LiTaO3(11−20)/AgMg(110) interface; ML-r2SCAN+rVV10 (remark: this method failed a lab check); work of separation: 1.2 J/m²
BeO(11−20)/Ag(111) interface; ML-r2SCAN+rVV10 (remark: this method failed a lab check); work of separation: 0.5 J/m²
Zr-terminated Zr2SnC(0001)/Zr(0001) interface; ML-r2SCAN+rVV10 (remark: this method failed a lab check); work of separation: 3.8 J/m²
NbSi2(0001)/La(001) interface; ML-r2SCAN+rVV10 (remark: this method failed a lab check); work of separation: 2.7 J/m²
B-terminated ScB2(11−21)/In(101) interface; ML-r2SCAN+rVV10 (remark: this method failed a lab check); work of separation: 1.9 J/m²
TiO2-terminated SrTiO3(001)/Mo(110) interface; ML-r2SCAN+rVV10 (remark: this method failed a lab check); work of separation: 2.2 J/m²
SrMoO3(110)/Mo(110) interface; ML-r2SCAN+rVV10 (remark: this method failed a lab check); work of separation: 2.9 J/m²
Cu(111) on BaF2(110) (fluorite structure); ML-r2SCAN+rVV10 (remark: this method failed a lab check); work of separation: 0.4 J/m²
Y2SiO5(−111)/Bi(0001) interface; ML-r2SCAN+rVV10 (remark: this method failed a lab check); work of separation: 0.4 J/m²
K(110) on RuB2(110) (ruthenium diboride structure); ML-r2SCAN+rVV10 (remark: this method failed a lab check); work of separation: 1.5 J/m²
SrMoO3(110)/Na(110) interface; ML-r2SCAN+rVV10 (remark: this method failed a lab check); work of separation: 1.1 J/m²
Fe(110) on CoSi(001) (FeSi structure); ML-r2SCAN+rVV10 (remark: this method failed a lab check); work of separation: 4.1 J/m²
ScPO4(100)/Cu(001) interface; ML-r2SCAN+rVV10 (remark: this method failed a lab check); work of separation: 0.7 J/m²
PdCoO2(01−11)/NiAl(110) interface; ML-r2SCAN+rVV10 (remark: this method failed a lab check); work of separation: 2.6 J/m²
HfSi(210)/Sn(100) interface; ML-r2SCAN+rVV10 (remark: this method failed a lab check); work of separation: 1.6 J/m²
Ga(010) on TaB(101) (CrB structure); ML-r2SCAN+rVV10 (remark: this method failed a lab check); work of separation: 2.9 J/m²